Estimated by a model fitted to DFT

| compound | theory | remark | result |
|---|---|---|---|
| TbHg (111) (Pm3̄m) with an YPt₂ (111) (Fd3̄m) overlayer | surrogate r2SCAN+rVV10 | - | work per unit area to separate the interface into two free surfaces 3.75 J m-2 |
| P4/mbm Nb3B2(100) on P63/mmc Co(0001) | surrogate r2SCAN+rVV10 | - | work per unit area to separate the interface into two free surfaces 4.66 J m-2 |
| LiCoO₂ (0001) (R3̄m) with a MoO₂ (010) (P2₁/c) overlayer | surrogate r2SCAN+rVV10 | this method failed a lab check: work of separation | work per unit area to separate the interface into two free surfaces 1.14 J m-2 |
| Pm-3m HfIr3(100) on F-43m ZrCoBi(100) | surrogate r2SCAN+rVV10 | this method failed a lab check: work of separation | work per unit area to separate the interface into two free surfaces 4.03 J m-2 |
| P6/mmm YCu5(0001) on Pnma MoGe2(100) | surrogate r2SCAN+rVV10 | - | work per unit area to separate the interface into two free surfaces 3.15 J m-2 |
| I41/amd Sn(100) on P-6c2 BaTiSi3O9(0001) | surrogate r2SCAN+rVV10 | this method failed a lab check: work of separation | work per unit area to separate the interface into two free surfaces 0.99 J m-2 |
| HoTl (110) (Pm3̄m) with a TiSi₂ (111) (Fddd) overlayer | surrogate r2SCAN+rVV10 | - | work per unit area to separate the interface into two free surfaces 2.25 J m-2 |
| Sr (111) bonded to N-ended MoN (112̄0) | surrogate r2SCAN+rVV10 | this method has passed no lab check, and failed one on pairs that react | reversible work per unit area to separate the interface into two free surfaces 2.3 J m-2 |
| CaTi₂O₄ (010) (Cmcm) with an Y₂C (0001) (R3̄m) overlayer | surrogate r2SCAN+rVV10 | - | work per unit area to separate the interface into two free surfaces 2.45 J m-2 |
| Ba (110) bonded to Ti₂N (110) | surrogate r2SCAN+rVV10 | this method has passed no lab check, and failed one on pairs that react | reversible work per unit area to separate the interface into two free surfaces 1.69 J m-2 |
| Fm-3m K2Pt(111) on R-3 Te4O9(0001) | surrogate r2SCAN+rVV10 | - | work per unit area to separate the interface into two free surfaces 1.04 J m-2 |
| P63/mmc RhTe(10-11) on Fm-3m Na2O(111) | surrogate r2SCAN+rVV10 | this method failed a lab check: work of separation | work per unit area to separate the interface into two free surfaces 0.78 J m-2 |